Surrogate-model predictions

surrogate DFT-HSE06 run on monoclinic HfO2 [#14], cobalt–sulfur defect pair (Co_i–S_O) (remark: shallow levels aren't counted) finished: charge-state transition level (+4/+2) referenced to the VBM = 1.58 eV
ML-DFT-HSE06 run on A-La2O3, nickel–tungsten defect pair (Ni_i–W_La) (remark: shallow levels aren't counted) finished: charge-state transition level (+1/0) referenced to the VBM = 4.15 eV
estimated DFT-HSE06 run on ordered Hf0.5Zr0.5O2 [#7], tungsten–antimony defect pair (W_Hf–Sb_Hf), ordered arrangement of the alloy atoms (remark: shallow levels aren't counted) finished: charge-state transition level (-1/-2) referenced to the VBM = 4.83 eV
ML-estimated DFT-HSE06 run on h-BN [#194], potassium–beryllium defect pair (K_i–Be_B) (remark: shallow levels aren't counted) finished: charge-state transition level (+1/0) referenced to the VBM = 0.11 eV
estimated DFT-HSE06 run on diamond cubic Si [#227], cobalt–tellurium defect pair (Co_i–Te_Si) (remark: shallow levels aren't counted) finished: charge-state transition level (+2/+1) referenced to the VBM = 0.33 eV
estimated DFT-HSE06 run on 4H-SiC, cobalt–sulfur defect pair (Co_i–S_Si) (remark: shallow levels aren't counted) finished: charge-state transition level (+2/+1) referenced to the VBM = 1.19 eV
ML-DFT-HSE06 run on wurtzite AlN [P63mc], Ge on Al's site next to interstitial K (remark: shallow levels aren't counted) finished: charge-state transition level (0/-1) referenced to the VBM = 5.43 eV
ML-DFT-HSE06 run on β-Si3N4 [P63/m], Nb on Si's site next to P on Si's site (remark: shallow levels aren't counted) finished: charge-state transition level (0/-1) referenced to the VBM = 3.88 eV
surrogate DFT-HSE06 run on alpha-quartz SiO2 [#154], beryllium–hafnium defect pair (Be_i–Hf_Si) (remark: shallow levels aren't counted) finished: charge-state transition level (+2/0) referenced to the VBM = 4.78 eV
ML-estimated DFT-HSE06 run on alpha-Al2O3 [#167], iron–fluorine defect pair (Fe_i–F_O) (remark: shallow levels aren't counted) finished: charge-state transition level (-1/-3) referenced to the VBM = 8.1 eV
surrogate DFT-HSE06 run on wurtzite GaN [#186], lanthanum–silver defect pair (La_Ga–Ag_Ga) (remark: shallow levels aren't counted) finished: charge-state transition level (-1/-2) referenced to the VBM = 1.65 eV
ML-DFT-HSE06 run on rutile SnO2 [P42/mnm], P on Sn's site next to Si on Sn's site (remark: shallow levels aren't counted) finished: charge-state transition level (+2/+1) referenced to the VBM = 0.5 eV